- Cs2RbBeH5 (I4/mcm, No. 140): ML-r2SCAN meta-GGA hole effective mass along c 0.76 mₑ
- Hf4Th2Ag3N9 (R32, No. 155): ML-r2SCAN+rVV10 hole effective mass along c 1.37 mₑ